# A fitted model's guesses

Calculations on TaPt<sub>3</sub>/Si(111), with interfacial P with ML-r2SCAN with HSE06 band edges (remark: this method failed a lab check) yield an electron injection barrier of 0.52 eV. With ML-r2SCAN with HSE06 band edges, we obtain for Ni/Si(001), with interfacial Ga (remark: this method failed a lab check) an electron injection barrier of 0.58 eV.